{"compound": "C26H22N6", "space_group": "P-1", "system": "Co on H's site", "method": "ML-DFT-HSE06", "remark": "further charges may be stable", "trap level E_t − E_v (0/+) [eV]": 0.97}
{"compound": "Tl2GeTe4", "space_group": "C2/m", "system": "vacant Te site", "method": "ML-DD-RSH-CAM", "remark": "further charges may be stable", "trap level E_t − E_v (0/+) [eV]": 0.36}
{"compound": "Sn7GeO16", "space_group": "Immm", "system": "interstitial H", "method": "ML-r2SCAN with HSE06 band edges", "remark": "further charges may be stable", "trap level E_t − E_v (0/+) [eV]": 2.81}
{"compound": "tellurium (Te)", "space_group": "P3_121", "system": "H interstitial", "method": "ML-DFT-HSE06", "remark": "further charges may be stable", "trap level E_t − E_v (0/+) [eV]": 0.55}
{"compound": "melilite-type Ba2MgGe2O7", "system": "Al-on-Mg substitution", "method": "ML-DFT-HSE06", "remark": "further charges may be stable", "trap level E_t − E_v (0/+) [eV]": 5.24}
{"compound": "niobium trisulphide (NbS3)", "space_group": "P-1", "system": "I-on-S substitution", "method": "ML-DD-RSH-CAM", "remark": "further charges may be stable", "trap level E_t − E_v (0/+) [eV]": 0.53}
{"compound": "HgCd2Se3", "space_group": "Cc", "system": "In-on-Cd substitution", "method": "ML-DD-RSH-CAM", "remark": "further charges may be stable", "trap level E_t − E_v (0/+) [eV]": 1.29}
{"compound": "lithium hexathiohypodiphosphate (Li4P2S6)", "space_group": "P-3m1", "system": "I-on-S substitution", "method": "ML-DD-RSH-CAM", "remark": "further charges may be stable", "trap level E_t − E_v (0/+) [eV]": 2.55}
{"compound": "InRh3S6", "space_group": "I41/amd", "system": "S on Rh's site", "method": "ML-DFT-HSE06", "remark": "further charges may be stable", "trap level E_t − E_v (0/+) [eV]": 0.75}
{"compound": "YRhMoO6", "space_group": "P2_1/c", "system": "I-on-O substitution", "method": "ML-r2SCAN with HSE06 band edges", "remark": "further charges may be stable", "trap level E_t − E_v (0/+) [eV]": 1.70}
{"compound": "Na3UGe2Se6", "space_group": "C2/m", "system": "vanadium-on-Ge substitution", "method": "ML-DFT-HSE06", "remark": "further charges may be stable", "trap level E_t − E_v (0/+) [eV]": 0.39}
{"compound": "BaCa3Ge2", "space_group": "Pmc21", "system": "Sb on Ge's site", "method": "ML-DFT-HSE06", "remark": "further charges may be stable", "trap level E_t − E_v (0/+) [eV]": 0.67}